Values estimated by a neural network for known or invented materials (not first-principles results):

At the ML-HSE06 hybrid DFT level, the (110) facet of ordered MgTe$_{0.6}$Se$_{0.4}$ (I$\bar{4}$m2, tetragonal) (from the bulk band edges) shows an EA of 3.21 eV.
According to ML-HSE06 hybrid DFT, the (100) facet of Y$_3$Si$_2$O$_8$Br (Pnma, orthorhombic) (from the bulk band edges) has an EA of 1.49 eV.
At the ML-HSE06 hybrid DFT level, the (33-1) surface of AgAlTeS (Cc) (from the bulk band edges) shows an EA of 3.64 eV.
At the ML-HSE06 hybrid DFT level, the (001) facet of Zn$_2$SnSe$_4$ (P4$_1$22, tetragonal) (from the bulk band edges) shows an EA of 4.85 eV.
According to ML-r2SCAN meta-GGA, the (10$\bar{1}$2) facet of BiAs$_2$O$_6$ (P$\bar{3}$1m, trigonal) (from the bulk band edges) has an EA of 4.79 eV.
At the ML-HSE06 hybrid DFT level, a (001) slab of tetragonal YAgThO4 (P4/nmm) (from the bulk band edges) shows an EA of 2.89 eV.
At the ML-r2SCAN+rVV10 level, the (100) facet of CoTh$_6$Cl$_{15}$ (Im$\bar{3}$m, cubic) (from the bulk band edges) shows an EA of 3.43 eV.
At the ML-r2SCAN meta-GGA level, the (011) facet of Ca$_3$ZrB$_{12}$O$_{23}$ (Imm2, orthorhombic) (from the bulk band edges) shows an EA of 2.25 eV.
According to ML-r2SCAN meta-GGA, the (210) facet of Mg$_7$Fe$_2$O$_9$ (Fm$\bar{3}$m, cubic) (from the bulk band edges) has an EA of 0.94 eV.
At the ML-HSE06 hybrid DFT level, the (010) facet of Sr$_2$LaNbO$_6$ (P2$_1$/c, monoclinic) (from the bulk band edges) shows an EA of 1.83 eV.
At the ML-HSE06 hybrid DFT level, the (10$\bar{1}$4) facet of Na$_4$HgP$_2$ (R$\bar{3}$m, rhombohedral) (from the bulk band edges) shows an EA of 1.96 eV.
At the ML-r2SCAN+U level, the (010) facet of Ti(SO$_3$)$_2$ (P2$_1$/c, monoclinic) (from the bulk band edges) shows an EA of 6.02 eV.
According to ML-HSE06 hybrid DFT, the (11$\bar{1}$) facet of In$_4$Fe$_2$Si$_3$O$_{15}$ (Cc, monoclinic) (from the bulk band edges) has an EA of 4.47 eV.
According to ML-HSE06 hybrid DFT, the (100) surface of La2HgTe4 (I-42d) (from the bulk band edges) has an EA of 3.96 eV.
According to ML-HSE06 hybrid DFT, the (001) surface of ScSbS3 (Pnma) (from the bulk band edges) has an EA of 4.22 eV.
According to ML-r2SCAN meta-GGA, the (102) surface of CaUO4 (Pbcm) (from the bulk band edges) has an EA of 4.36 eV.